Estimates from a network trained on simulations for known or invented materials (not first-principles results)

When ScCeBr₅ (space group P2₁/m) is calculated with ML-r2SCAN+U, the electron band mass is 11.0 mₑ.
When the (130) face of EuIrSn₂ (space group Cmcm) is calculated with ML-r2SCAN, the specific surface energy is 0.90 J m⁻².
We ran ML-r2SCAN on the (001) face of Y₄Hf₆Li₂N₅ (space group C2/m) and found that its specific surface energy is 1.01 J m⁻².
When W₂CuP₃ (space group C2/m) is calculated with ML-r2SCAN, the modulus of rigidity is 100 GPa.
We ran ML-r2SCAN on melt-quenched amorphous gallium magnesium zirconium aluminum oxide (Mg/(Ga+Mg+Zr+Al) = 0.17, Zr/(Ga+Mg+Zr+Al) = 0.15, Al/(Ga+Mg+Zr+Al) = 0.13) (remark: a learned potential made the glass) and found that its ε(0) is 12.5.
We ran ML-r2SCAN+rVV10 on Ru₂MgSn (space group P6₃/mmc) and found that its modulus of rigidity is 53 GPa.
We ran ML-r2SCAN+rVV10 with HSE06 band edges on rocksaline MgMoN₂(0001) grown on chalcopyrite CuAlTe₂(001) and found that its valence band lineup (MgMoN₂ measured from CuAlTe₂) is 0.81 eV.
When the (100) surface of Ca3CdSe4 (space group I4/mmm) is calculated with ML-r2SCAN+rVV10, the ionization energy is 4.89 eV.
We ran an ML model of a dielectric-dependent hybrid + spin-orbit coupling on the junction between BaTiO₃ and LaGaₓSc₁₋ₓO₃ (x = 0.5), pseudomorphic on Ca₀.₅Pb₀.₅Zr₀.₅Sn₀.₅O₃(001) (remark: this method failed a lab check) and found that its valence band lineup (BaTiO₃ measured from LaGa₀.₅Sc₀.₅O₃) is 0.32 eV.
When the (041) face of LaIr₂Sn₂ (space group Cmmm) is calculated with ML-r2SCAN+rVV10, the E_vac − E_F is 3.99 eV.
We ran ML-r2SCAN on PrHfTaCdGa (space group P-3m1) and found that its modulus of rigidity is 39.3 GPa.
When melt-quenched amorphous SiMgON (36.8 at.% Si, 3.6 at.% Mg, 24.4 at.% O and 35.2 at.% N) is calculated with ML-r2SCAN with HSE06's shift (remark: a learned potential made the glass; this method failed a lab check), the estimated Tauc-plot optical bandgap is 5.00 eV.
We ran ML-r2SCAN on CuPtAu (space group Cm) and found that its bare plasma frequency ω_pl is 6.20 eV.
We ran ML-r2SCAN+U on AlMoO₄ (space group C2/m) and found that its static ε_r is 21.9.
When Ba0.5Sr0.5HfO3/KNbO3 on Ba0.5Sr0.5Hf0.25Sn0.75O3(001) is calculated with an ML model of a dielectric-dependent hybrid + spin-orbit coupling (remark: this method failed a lab check), the valence band lineup (Ba₀.₅Sr₀.₅HfO₃ measured from KNbO₃) is -0.60 eV.
We ran ML-r2SCAN on the (131) surface of Rb2HfTe3 (space group C2/m) and found that its specific surface energy is 0.20 J m⁻².
When K4Ba8SbAs3O4 (space group Pm) is calculated with ML-r2SCAN, the high-frequency dielectric constant ε_∞ (r2SCAN) is 6.01.
When monolayer ZrSe2 on Pt3Sn(111) is calculated with ML-r2SCAN+rVV10 with HSE06 band edges (remark: this method failed a lab check), the Schottky barrier to the conduction band is 0.33 eV.
We ran ML-r2SCAN+rVV10 with HSE06 band edges on monolayer GeS on In(001) (remark: this method failed a lab check) and found that its Schottky barrier to the conduction band is 0.85 eV.
When Sc₂Co₄Ge₅ (space group P-1) is calculated with ML-r2SCAN, the bulk modulus B is 138 GPa.
We ran ML-r2SCAN on the (310) face of VIrCu₄ (space group F-43m) and found that its E_vac − E_F is 4.56 eV.
When the (10-1) face of Cs₂Li₂FeCu₁₂S₉ (space group C2/m) is calculated with ML-r2SCAN+rVV10, the specific surface energy is 0.43 J m⁻².
We ran ML-r2SCAN+rVV10 on melt-quenched amorphous Ba–Zn–Se (31 at.% Ba, 10 at.% Zn and 59 at.% Se) (remark: a learned potential made the glass) and found that its ΔE_f is -1.34 eV/atom.
We ran ML-r2SCAN, quasi-harmonic to first order on Mn₂₄In₁₅P₆Pd₃₂ (space group Cmmm) and found that its direction-averaged linear expansion coefficient α_L(300 K) computed with the r2SCAN functional is 14.7 10⁻⁶/K.